Neural-network predictions for real and hypothetical materials

Ni3BP2Ir2Pd3W3 [Pmmn] / ML-r2SCAN / Poisson ratio 0.344
Cu5Au6Zn [Immm] / ML-r2SCAN / Poisson ratio 0.412
Ga$_6$O$_{18}$V$_3$Y [P2$_1$/m, monoclinic] / ML-r2SCAN / Poisson ratio 0.306
Ca2NiCuGa [Imm2] / ML-r2SCAN / Poisson ratio 0.295
CuIr$_4$La$_2$Sb$_3$ [P$\bar{4}$m2, tetragonal] / ML-r2SCAN / Poisson ratio 0.353
ErMo$_6$S$_8$ [R$\bar{3}$, rhombohedral] / ML-r2SCAN / Poisson ratio 0.291
Gd$_2$In$_2$Pb [P4/mbm, tetragonal] / ML-r2SCAN / Poisson ratio 0.310
Mg$_4$Si$_2$TaTi [P$\bar{6}$m2, hexagonal] / ML-r2SCAN / Poisson ratio 0.233
Er3Tm6Si2Pd6Pt8 [P4/mmm] / ML-r2SCAN / Poisson ratio 0.357
Ba2La2Ge4O13 [C2/c] / ML-r2SCAN / Poisson ratio 0.308
Ca5SiAg4 [P4/mmm] / ML-r2SCAN / Poisson ratio 0.295
Cu$_2$HgSe$_3$ [Fdd2, orthorhombic] / ML-r2SCAN / Poisson ratio 0.398